Estimates, from a fitted model

For each compound: ML-estimated bulk modulus B [GPa]; ML-estimated mean atomic volume [Å³ per atom]; ML-estimated Debye temperature θ_D [K]; ML-estimated thermal conductivity [W m⁻¹ K⁻¹]; ML-estimated highest zone-centre phonon frequency [cm-1]
Mg₃Ga₆Ru₂S₁₆ (magnesium gallium ruthenium sulfide): 49.9, 20.7, 300, 1.9, 442
Li₃TmSb₂ (lithium thulium antimonide): 45.3, 20.8, 292, 2.3, 325
LiBeZn2F7: 62, 11.04, 403, 2.4, 864
intermetallic NiSc₂: 83, 18.94, 306, 3.4, 253
RhS (rhodium sulfide): 165, 14.80, 405, 15, 365
intermetallic TaTiVFe: 181, 14.84, 346, 23, 318
Cu₂HgSn₀.₉₈Ge₀.₀₂Se₄: 60, 24.3, 203, 1.6, 237
Tb₂Fe₂Sn₂C (terbium iron tin carbide): 102, 18.42, 288, 1.8, 472